Values estimated by a neural network for materials that may not exist.

Crystal & Symmetry & Theory & Work function [eV] \\
\hline
(011)-oriented CoSi2Al surface & #63 & ML-r2SCAN & 4.6 \\